Estimated by a model fitted to DFT

Calculations on CaF2(111) on InBr(010) with surrogate r2SCAN+rVV10 yield a work of separation of 0.25 J/m².
Calculations on I41/amd YSi2(001) on Pm-3m ScPd3(100) with surrogate r2SCAN+rVV10 yield a work of separation of 4.54 J/m².
With surrogate r2SCAN+rVV10, we obtain for Bi2In4S9(001) on SnO(001) a work of separation of 0.44 J/m².
With surrogate r2SCAN+rVV10, we obtain for ScNi2(100) on β-Co(100) a work of separation of 4.39 J/m².
With surrogate r2SCAN+rVV10, we obtain for TaAs(101) on Pd7Se4(110) a work of separation of 2.64 J/m².
Calculations on NiTe2(0001) on Ca2AsI(0001) with surrogate r2SCAN+rVV10 (remark: this method failed a lab check: work of separation) yield a work of separation of 0.16 J/m².
Calculations on MgF2(100) on Ca3BN3(110) with surrogate r2SCAN+rVV10 yield a work of separation of 0.56 J/m².
Calculations on tetragonal MoO2(001) on Sr2Si(100) with surrogate r2SCAN+rVV10 (remark: this method failed a lab check: work of separation) yield a work of separation of 1.67 J/m².
With surrogate r2SCAN+rVV10, we obtain for P6/mmm YSi2(11-20) on I4/mcm Ta5Ge3(110) a work of separation of 3.08 J/m².
With surrogate r2SCAN+rVV10, we obtain for Al(100) on Fe4N(111) a work of separation of 3.82 J/m².
With surrogate r2SCAN+rVV10, we obtain for Ti(0001) on PtP2(100) (remark: this method failed a lab check: work of separation) a work of separation of 4.48 J/m².
Calculations on TiB2(10-11) on SrHg(100) with surrogate r2SCAN+rVV10 yield a work of separation of 1.99 J/m².
With surrogate r2SCAN+rVV10, we obtain for Ta5B6(010) on TbNiSb(110) (remark: this method failed a lab check: work of separation) a work of separation of 3.19 J/m².
With surrogate r2SCAN+rVV10, we obtain for P63/mmc InGaO3(11-20) on I-42d AgGaS2(101) a work of separation of 1.14 J/m².
Calculations on Mg2GeO4(111) on InGaO3(0001) with surrogate r2SCAN+rVV10 yield a work of separation of 2.71 J/m².
Calculations on Ti5Si4(100) on Sm2O2S(0001) with surrogate r2SCAN+rVV10 (remark: this method failed a lab check: work of separation) yield a work of separation of 2.16 J/m².
With surrogate r2SCAN+rVV10, we obtain for Cr(110) on TiN(100) a work of separation of 2.64 J/m².
With surrogate r2SCAN+rVV10, we obtain for PdCoO2(01-12) on W2C(010) a work of separation of 3.38 J/m².
Calculations on Te2O5(001) on CsAu(110) with surrogate r2SCAN+rVV10 yield a work of separation of 0.52 J/m².
Calculations on R-3c IrF3(10-14) on F-43m BN(110) with surrogate r2SCAN+rVV10 yield a work of separation of 2.87 J/m².
With surrogate r2SCAN+rVV10, we obtain for Fd-3m LaNi2(100) on Pm-3m YPt3(100) a work of separation of 3.77 J/m².
Calculations on NdHg(110) on InS(010) with surrogate r2SCAN+rVV10 (remark: this method failed a lab check: work of separation) yield a work of separation of 1.83 J/m².
Calculations on Cu(110) on HfTe3(001) with surrogate r2SCAN+rVV10 yield a work of separation of 1.36 J/m².
With surrogate r2SCAN+rVV10, we obtain for Pm-3m TmAu(110) on P63/mmc Cr2AlC(10-10) a work of separation of 2.17 J/m².